Machine-learning estimates, not calculations

Calculations on the Fe_i-Cl_C associate in 4H-SiC with ML-predicted HSE yield a binding energy (positive if they attract) (Fermi level at the valence band's top) of -2.11 eV.
Calculations on the B_Hf-B_Hf associate in monoclinic HfO2 [No. 14] with ML-predicted HSE yield a binding energy (positive if they attract) (B_Hf(0) + B_Hf(0) → B_Hf–B_Hf(0)) of 1.57 eV.